Machine-learning estimates, not calculations

{"formula": "copper monotelluride (001) (Pmmn) on top of titanium disilicide (010) (Fddd)", "xc": "estimated r2SCAN+rVV10", "interfacial work of separation [J/m²]": 0.7}
{"formula": "R-3m LiPb(01-12) on P63/mmc Os(10-11)", "xc": "estimated r2SCAN+rVV10", "interfacial work of separation [J/m²]": 2.8}
{"formula": "xenon(100) (Fm3̄m) on top of tin dioxide (100) (P4₂/mnm)", "xc": "estimated r2SCAN+rVV10", "interfacial work of separation [J/m²]": 0.2}
{"formula": "Si₃Ge(110) (P4̄m2) [diamond structure (100)] on top of Sr₂ZnN₂(001) (I4/mmm)", "xc": "estimated r2SCAN+rVV10", "interfacial work of separation [J/m²]": 2.1}
{"formula": "P42/ncm AuI(001) on I4/mmm BaO2(001)", "xc": "estimated r2SCAN+rVV10", "interfacial work of separation [J/m²]": 0.3}
{"formula": "Pm-3m LiTl(110) on Cmcm Nb2B3(111)", "xc": "estimated r2SCAN+rVV10", "interfacial work of separation [J/m²]": 2}
{"formula": "indium(101) (I4/mmm) on top of potassium sulfate (100) (Pnma)", "xc": "estimated r2SCAN+rVV10", "remark": "this method failed a lab check: work of separation", "interfacial work of separation [J/m²]": 0.2}
{"formula": "ThNi₂(0001) (P6/mmm) on top of RbSmS₂(0001) (R3̄m)", "xc": "estimated r2SCAN+rVV10", "remark": "this method failed a lab check: work of separation", "interfacial work of separation [J/m²]": 0.5}
{"formula": "gallium phosphide (100) (F4̄3m) on top of Rb₂Se₃(010) (Cmc2₁)", "xc": "estimated r2SCAN+rVV10", "interfacial work of separation [J/m²]": 0.5}
{"formula": "gallium nitride (0001)A (P6₃mc) on top of scandium chloride (0001) (R3̄)", "xc": "estimated r2SCAN+rVV10", "interfacial work of separation [J/m²]": 0.7}
{"formula": "KNdTe₂(101̄4) (R3̄m) on top of potassium telluride (110) (Fm3̄m)", "xc": "estimated r2SCAN+rVV10", "interfacial work of separation [J/m²]": 0.4}
{"formula": "titanium monoselenide (101̄0) (P6₃/mmc) on top of potassium triselenide (010) (Cmc2₁)", "xc": "estimated r2SCAN+rVV10", "remark": "this method failed a lab check: work of separation", "interfacial work of separation [J/m²]": 1.5}
{"formula": "I41/amd MoB(001) on P42/mnm RuO2(101)", "xc": "estimated r2SCAN+rVV10", "interfacial work of separation [J/m²]": 3}
{"formula": "gallium fluoride (101̄4) (R3̄c) on top of BaAgSb(101̄0) (P6₃/mmc)", "xc": "estimated r2SCAN+rVV10", "interfacial work of separation [J/m²]": 0.9}
{"formula": "scandium dodecaboride (110) (Fm3̄m) on top of divanadium carbide (110) (Pbcn)", "xc": "estimated r2SCAN+rVV10", "interfacial work of separation [J/m²]": 6.7}
{"formula": "diplatinum silicide (101) (I4/mmm) on top of cesium germanium iodide (112̄0) (R3m)", "xc": "estimated r2SCAN+rVV10", "remark": "this method failed a lab check: work of separation", "interfacial work of separation [J/m²]": 0.8}
{"formula": "RbLaO₂(0001) (R3̄m) on top of zinc sulfide (101̄0) (P6₃mc)", "xc": "estimated r2SCAN+rVV10", "interfacial work of separation [J/m²]": 0.3}
{"formula": "SrHg(100) (Pm3̄m) on top of titanium diantimonide (101) (I4/mcm)", "xc": "estimated r2SCAN+rVV10", "interfacial work of separation [J/m²]": 1.5}
{"formula": "I4/mmm Ba3In2O6(001) on I-4 ZnGa2Te4(100)", "xc": "estimated r2SCAN+rVV10", "interfacial work of separation [J/m²]": 0.3}
{"formula": "platinum(111) (Fm3̄m) on top of copper aluminum ditelluride (110) (I4̄2d)", "xc": "estimated r2SCAN+rVV10", "remark": "this method failed a lab check: work of separation", "interfacial work of separation [J/m²]": 2.2}
{"formula": "tantalum diboride (101̄1) (P6/mmm) on top of lanthanum(111) (Fm3̄m)", "xc": "estimated r2SCAN+rVV10", "interfacial work of separation [J/m²]": 3}
{"formula": "cobalt disilicide (110) (Fm3̄m) on top of Ir₃Si(101) (I4/mcm)", "xc": "estimated r2SCAN+rVV10", "interfacial work of separation [J/m²]": 4.5}
{"formula": "osmium diantimonide (110) (Pnnm) on top of calcium stannate (101̄4) (R3̄)", "xc": "estimated r2SCAN+rVV10", "interfacial work of separation [J/m²]": 0.7}
{"formula": "Pm-3m TiRe(111) on Pm-3m MgPd(110)", "xc": "estimated r2SCAN+rVV10", "interfacial work of separation [J/m²]": 3.1}